Estimates, from a fitted model

ML-estimated Debye temperature Θ_D [K]
Rb2Ti2Sb2O: 170
Sm2Al9Ru5: 390
Pr2OI: 200
Er3.41CoMg1.59: 210
Nb0.95Hf0.05: 260
Ni1.13Zn0.05Cr0.83As0.99: 330
Cr0.93Ni0.07Pt3: 280
MoOs2Pd: 430
Sr0.75La0.25Ru2: 210
Cr4AsS2: 360
Nb3Co5B2: 490
ZrMnGa: 370
Hf2Co3Sb2: 330
CsAl9Co2: 440
LaCo2PC: 400
Ca0.97Eu0.03B6: 820
PO2: 350
ErAuCu4: 270
KNi2P2: 280
LuPd2In: 230
Ag10As5NaO19Rb2: 220
Mn2.66Rh5Ge1.96Sn0.04: 320
LaRhGe0.25Sb0.75: 230
FeIO2: 260
Tb2B6Co3: 600
Be0.2Mg0.8O: 930
CuN: 310
MgCo6Pd6: 350
Pd0.09Ru0.91: 500
KLiZrSe3: 210
Ni2TiIn0.6Fe0.4: 310
LiFeSb: 260